Approximate values from a learned model for real and hypothetical materials (not calculations).

When Be2SnCaAs4 (I-4) is calculated with ML-r²SCAN, the hole polaron mass is 0.4 m_e.
When Bi₃MnO₈ (P2) is calculated with ML-r²SCAN, the hole polaron mass is 5 m_e.
When Ca4Ti2SnHg2As4P4 (P-1) is calculated with ML-r²SCAN, the hole polaron mass is 0.6 m_e.
We ran ML-r²SCAN on HoBiV₂O₈ (I-4m2) and found that its hole polaron mass is 5 m_e.